Estimates, from a fitted model

For each compound: ML-estimated bulk modulus [GPa]; ML-estimated Debye temperature [K]; ML-estimated atomic volume [Å³ per atom]; ML-estimated heat of formation [eV/atom]
In₀.₅₃₉Nb₃Te₃.₉₆S₀.₀₄ | 74 210 24.7 -0.54
Ce₂Nd₂As₂O₁₁ | 122 403 14.04 -3.1
MgAl₂ | 62 443 18.66 -0.04
Y₀.₉₉₂Bi₀.₀₀₈Sb₀.₉₉P₀.₀₁O₄ | 162 474 12.61 -2.7
Ni₂FeH₆ | 130 577 5.93 0.02
Zr2Si3C | 148 586 15.29 -0.73
SC | 4.15 137 24.1 0.37
O7Pb2Tb2 (space group Fd-3m) | 166 375 13.72 -2.3
CeGaO₃ | 175 484 11.80 -3.1
SiB2S5 (space group P21/c) | 18.6 291 21.5 -0.64
Eu₅Ti₅O₁₇ | 203 519 12.04 -3.5
YMnIr4 | 226 280 16.51 -0.47
PrFe₂O₄ | 130 421 12.78 -2.4
Gd₂W₂O₇ | 164 408 12.65 -2.9
Ni₀.₂₆Au₀.₇₄ | 172 198 15.32 0.04
Ta₄FeBiS₃ | 117 234 18.90 -0.67